Every entry in this file is a machine-learned estimate of what the listed functional would return, not a calculated or measured result. Some random noise has been added.

Estimated work of separation after relaxation for Cu(111) in contact with anti-rutile-type Ti2N(111) across an interface containing H at an areal density of 6.2 nm^-2 (remark: not checked against measurements) (estimated r2SCAN): about 1.7 J/m².
The predicted relaxed work of separation (impurity left on the energetically preferred surface) for In(101) on Al-ended Ta2AlC(0001) (211 MAX structure) with H at a dose of 8.2e14 cm^-2 trapped beneath the film (remark: this method has passed no lab check, and failed one on pairs that react), using estimated r2SCAN+rVV10, is 1.0 J/m².
At the estimated r2SCAN level, the impurity-modified work of separation for K(110) in contact with WSi2(001) (molybdenum disilicide structure) across an interface containing O at a coverage of 2.50 ML (remark: not checked against measurements) is about 1.5 J/m2.
Our estimated r2SCAN estimate of the relaxed separation work for the Ba(110)/N-ended Ti3AlN(001) (antiperovskite structure) stack with 10.4 atoms/nm² of S between the layers (remark: not checked against measurements) is about 1.3 J/m2.
Estimated r2SCAN predicts the relaxed work of separation (impurity left on the energetically preferred surface) for Pt3Sn(111) in contact with S-ended 211 MAX-type Ti2SC(0001) across an interface containing a sheet density of 1.1e15 Cl atoms per cm² (remark: not checked against measurements) to be 0.07 J/m2.
